Crystal & Symmetry & System & Theory & Remark & Result \\
\hline
V$_2$LaO$_6$ & P$\bar{1}$ & - & ML-DFT (r2SCAN) & - & m$_h$ 10.4 m_0 \\
Zr$_7$Ba$_2$O$_{16}$ & R$\bar{3}$ & - & ML-hybrid DFT (HSE06) & without LO-TO splitting & highest optical phonon frequency at Γ 773 1/cm \\
HfScN$_2$ & R$\bar{3}$m & - & ML-DFT (r2SCAN) & - & bulk modulus B 248 GPa \\
a-Al$_{0.6}$Y$_{0.4}$O$_x$N$_y$ (N/(N+O) = 0.27) & - & - & an ML model of a learned potential & - & density ρ 4.01 g/cm³ \\
Ni$_{12}$Cr$_3$W(112) surface & P4/mmm & - & an ML model of the study of adsorption in HSE06+D4 (starting from r²SCAN's structures) & - & energy of adsorption of sulfur from D4-corrected HSE06 -2.69 eV \\
GaCsTe$_2$ & Pbcm & - & ML-r²SCAN+rVV10 & - & bulk modulus B 16.5 GPa \\
a-HfO$_2$ with an AlTa overlayer & - & - & ML-DFT (r2SCAN) & a learned potential made the glass; this method failed a lab check & effective work function 3.58 eV \\
Ca$_4$SN$_4$(11$\bar{2}$) surface & P2/m & - & ML-RPBE & - & DFT-RPBE adsorption energy E$_{ads}$ of H -0.52 eV \\
RbTbS$_2$(0001) [R$\bar{3}$m]/BaCu$_2$O$_2$(001) [I4$_1$/amd] heterojunction & - & - & ML-r²SCAN+rVV10 with HSE06 band edges & 4f levels left out & VBO (RbTbS$_2$ relative to BaCu$_2$O$_2$) 1.06 eV \\
LaAuCo & F-43m & - & ML-r²SCAN, quasi-harmonic to first order & - & r2SCAN-calculated average linear thermal expansivity at T = 300 K 15.2 ×10⁻⁶ K⁻¹ \\
KTaO3/La0.5Bi0.5ScO3 on PrScO3(001) & - & - & an ML model of a dielectric-dependent hybrid + spin-orbit coupling & this method failed a lab check & CBO (La$_{0.5}$Bi$_{0.5}$ScO$_3$ relative to KTaO$_3$) 0.94 eV \\
amorphous Si48Al47B5 oxynitride with 34% N & - & - & ML-r²SCAN+rVV10 & a learned potential made the glass & ΔE$_{form}$ -2.34 eV per atom \\
InCo$_4$S$_8$ & F$\bar{4}$3m & - & ML-DFT (r2SCAN) & - & estimated band-gap energy 0.00 eV \\
Co$_4$ZrHfSr$_2$P$_4$ & Pmmn & - & ML-DFT (r2SCAN) & - & estimated band-gap energy 0.00 eV \\
TaCa2 & Cmmm & - & ML-DFT (r2SCAN) & - & Drude plasma energy ħΩ_p 2.78 eV \\
I4/mcm Mo2B(211) on I4/mmm Ca4P2O(001) & - & - & ML-r²SCAN+rVV10 with HSE06 band edges & this method failed a lab check & Schottky barrier to the conduction band 0.24 eV \\
AlCaON & Pmc2$_1$ & N antisite on the O site & ML-DD-RSH-CAM & further charges may be stable & trap level E$_t$ − E$_v$ (0/-1) 1.86 eV \\
InRu$_5$Sc$_4$ & P4/mmm & - & ML-DFT (r2SCAN) & - & Drude plasma energy ħΩ_p 5.88 eV \\
a-TiO$_{1.22}$N$_{0.52}$/Si$_3$Ge heterojunction & - & - & ML-r²SCAN with hybrid band edges & a learned potential made the glass; this method failed a lab check & CBO (Ti$_1$O$_{1.22}$N$_{0.52}$ relative to Si$_3$Ge) 0.04 eV \\
ordered BeSe$_{0.25}$S$_{0.75}$ & Pmn2$_1$ & - & ML-DD-RSH-CAM with spin-orbit coupling & - & estimated band-gap energy 4.84 eV \\
In$_{0.0625}$Ga$_{0.9375}$As$_{0.0625}$Sb$_{0.9375}$/In$_{0.75}$Ga$_{0.25}$As$_{0.8125}$P$_{0.1875}$ heterostructure, coherently strained to (001)-oriented InAs & - & - & ML-HSE06 + spin-orbit coupling & this method failed a lab check & CBO (In$_{0.75}$Ga$_{0.25}$As$_{0.8125}$P$_{0.1875}$ relative to In$_{0.0625}$Ga$_{0.9375}$As$_{0.0625}$Sb$_{0.9375}$) -0.68 eV \\
Ti3MoN5 & Amm2 & - & ML-DFT (r2SCAN) & - & enthalpy of formation -1.43 eV per atom \\
ordered Sn$_{0.5}$Si$_{0.5}$ & P2$_1$/m & - & ML-DFT (r2SCAN) & - & shear modulus 38.2 GPa \\
Au$_6$Cu$_8$Ga$_{10}$Ca$_2$Sr$_3$ & P1 & - & ML-DFT (r2SCAN) & - & Drude plasma energy ħΩ_p 4.12 eV \\